Machine-learning estimates, not calculations

formula & space group & case & method & remark & result \\
\hline
monoclinic ZrO2 & - & V_O-Na_i pair & ML-HSE06 & - & binding energy (positive if they attract) (v_O(-1) + Na_i(+1) → v_O–Na_i(0)) 0.98 eV \\
diamond cubic Si & Fd-3m & Ag on Si's site next to interstitial vanadium (V, which isn't a vacancy) & estimated HSE06 & - & binding energy (positive if they attract) (between neutral defects) 2.04 eV \\
α-Al2O3 & - & 1NN complex of the Cr interstitial with Ca on the Al sublattice & ML-HSE06 & - & binding energy with the Fermi level at the conduction band's bottom 0.07 eV \\
BeO & - & mobile interstitial I in charge state +1, wurtzite & estimated HSE06 & - & kinetic barrier to long-range diffusion 2.01 eV \\
rock-salt MgO & - & complex formed by Ga incorporated on the O sublattice and an interstitial vanadium atom & estimated HSE06 & - & pair binding energy (energy released on pairing) for Ga_O^{•••••} + vanadium_i^{•••} ⇌ (Ga_O–vanadium_i)^{••••••••} -2.91 eV \\
β-Si3N4 & P63/m & O on N's site next to interstitial Mn & surrogate HSE06 & shallow levels aren't counted & transition level above valence band (-1/-2) 4.71 eV \\
3C-SiC & F-43m & Al on C's site next to interstitial Cu & surrogate HSE06 & - & binding energy of the +2 complex 0.36 eV \\
A-type La2O3 & - & gallium in place of one lanthanum atom paired with tantalum in place of one lanthanum atom & surrogate HSE06 & shallow levels aren't counted & ε(+3/+2) − E_V 0.25 eV \\